Estimates for ideal, clean interfaces

[ML-r²SCAN+rVV10] Ti (0001)/Ti-ended Ti2GaC (0001) (remark: this method has passed no lab check, and failed one on pairs that react): interfacial work of separation = 4.39 J/m²
[ML-r²SCAN+rVV10] Ag3AsS3 (11-20)/CuAlTe2 (001) interface: interfacial work of separation = 0.54 J/m²
[ML-r²SCAN+rVV10] I4/mmm SrGa4(112) on Ccce AuSn4(001): interfacial work of separation = 1.12 J/m²
[ML-r²SCAN+rVV10] Cs2GeF6 (110)/RbYS2 (10-14) interface: interfacial work of separation = 0.39 J/m²
[ML-r²SCAN+rVV10] TmAu (100)/Ni3Si (111) interface: interfacial work of separation = 3.49 J/m²
[ML-r²SCAN+rVV10] Immm V3B4(001) on Pnnm CuSe2(101): interfacial work of separation = 3.92 J/m²
[ML-r²SCAN+rVV10] I4/mmm WSi2(101) on Fm-3m ZrN(100): interfacial work of separation = 2.41 J/m²
[ML-r²SCAN+rVV10] Pnma Sr2Si(100) on Pnma SrCaSi(100): interfacial work of separation = 1.47 J/m²
[ML-r²SCAN+rVV10] KHoS2 (10-14)/Ba2SnO4 (001) interface: interfacial work of separation = 1.08 J/m²
[ML-r²SCAN+rVV10] Fe (110)/KZnF3 (110) interface (remark: this method failed a lab check: work of separation): interfacial work of separation = 1.07 J/m²
[ML-r²SCAN+rVV10] Ga (100)/SrMg2As2 (0001) interface (remark: this method failed a lab check: work of separation): interfacial work of separation = 1 J/m²
[ML-r²SCAN+rVV10] I4/mmm ZrH2(101) on P21/m TaS3(10-2): interfacial work of separation = 1.18 J/m²
[ML-r²SCAN+rVV10] ThRh3 (111)/SiO2 (101) [I-42d] interface (remark: this method failed a lab check: work of separation): interfacial work of separation = 2.45 J/m²
[ML-r²SCAN+rVV10] Co2AlSi2 (0001)/ScGe (001) interface: interfacial work of separation = 2.43 J/m²
[ML-r²SCAN+rVV10] Ta2C (0001)/ZnSnP2 (101) interface (remark: this method failed a lab check: work of separation): interfacial work of separation = 3.11 J/m²
[ML-r²SCAN+rVV10] YNi2 (111)/cubic C (111) interface (remark: this method failed a lab check: work of separation): interfacial work of separation = 4.74 J/m²
[ML-r²SCAN+rVV10] Pt (100)/NiAl (110) interface: interfacial work of separation = 4.66 J/m²
[ML-r²SCAN+rVV10] Ti (10-11)/Cu3Au (100) interface: interfacial work of separation = 4.17 J/m²
[ML-r²SCAN+rVV10] Im-3m Mo(110) on Fm-3m Pd(100): interfacial work of separation = 5.02 J/m²
[ML-r²SCAN+rVV10] Pt2Ge3 (100)/BeO (10-10) interface (remark: this method failed a lab check: work of separation): interfacial work of separation = 0.76 J/m²
[ML-r²SCAN+rVV10] FeNi3 (100)/CuAu (110) interface: interfacial work of separation = 3.47 J/m²
[ML-r²SCAN+rVV10] Ru (10-10)/Cs2P3 (111) interface (remark: this method failed a lab check: work of separation): interfacial work of separation = 1.96 J/m²
[ML-r²SCAN+rVV10] Pd3Sn (111)/ZrSe2 (0001) interface (remark: this method failed a lab check: work of separation): interfacial work of separation = 0.9 J/m²
[ML-r²SCAN+rVV10] VN (100)/ScRh3 (100) interface: interfacial work of separation = 2.9 J/m²